| compound | space group | theory | result |
|---|---|---|---|
| CsRb₃Ag₂As₂ (cesium rubidium silver arsenide) | Pm | ML-r2SCAN+rVV10 | hole effective mass m_h* 3.5 m_0 |
| Ba₂CoO₄ (barium cobalt oxide) | P2₁/c | ML-HSE06 | predicted energy gap 3.11 eV |